{"compound": "YZr3N2", "space_group": "P63/mmc", "system": "(10-12) surface", "method": "ML-DFT (PBEsol)", "vacuum work function [eV]": 3.3}